Compound & Space group & Functional & Volume-normalised absorption cross-section of a small spherical particle in water over 400–700 nm [μm²/μm³] \\
\hline
tetragonal Tm$_5$Ag$_5$Sn$_2$Ge$_3$ & #121 & ML-r²SCAN & 12.2 \\
HfMn2CGe & Cmmm & ML-r²SCAN & 14.4 \\
orthorhombic Y$_7$Dy$_2$Se$_2$ & #44 & ML-r²SCAN & 21.0 \\
tetragonal Y$_4$Ag$_3$Ru & #123 & ML-r²SCAN & 26.1 \\
Zr4Sc3Ta5C11 & R3 & ML-r²SCAN & 13.9 \\
hexagonal Ba$_2$Pd$_6$P$_3$ & #189 & ML-r²SCAN & 17.0 \\
Sr2Rh2Si2As & C2/m & ML-r²SCAN & 20.8 \\
tetragonal Mg$_4$IrIn$_3$ & #123 & ML-r²SCAN & 11.2 \\
Sr4Rh7Ge6 & Im-3m & ML-r²SCAN & 17.8 \\
monoclinic Sc$_2$Rh$_2$Mg$_3$C & #8 & ML-r²SCAN & 18.4 \\
cubic YFe$_2$Zn & #225 & ML-r²SCAN & 20.4 \\
hexagonal Y$_{10}$CoAl$_3$ & #194 & ML-r²SCAN & 17.0 \\
Ta8Ti2Al3Fe11 & Immm & ML-r²SCAN & 9.02 \\
tetragonal Sr$_2$LaBi$_5$ & #139 & ML-r2SCAN+rVV10 & 19.3 \\
trigonal LaW$_4$Cu$_2$Al & #164 & ML-r²SCAN & 12.3 \\
Zr26Ti6Te36RhSe2 & P-62m & ML-r²SCAN & 14.1 \\
tetragonal Y$_5$Sc$_5$Si$_2$Rh$_{12}$ & #77 & ML-r²SCAN & 19.2 \\
cubic Te$_2$MoRh & #225 & ML-r²SCAN & 10.6 \\
tetragonal Sc$_2$HfAl$_9$ & #123 & ML-r²SCAN & 10.6 \\
orthorhombic Eu$_6$Mg$_5$Pd$_6$ & #72 & ML-r²SCAN & 26.9 \\
MoPd6Pt2 & C2/m & ML-r²SCAN & 8.86 \\
monoclinic Mg$_2$Ga$_3$Zn$_4$ & #12 & ML-r²SCAN & 5.46 \\
CaPtRhAs2 & C2/m & ML-r²SCAN & 18.8 \\
trigonal TiTaTe$_4$ & #164 & ML-r2SCAN+rVV10 & 15.5 \\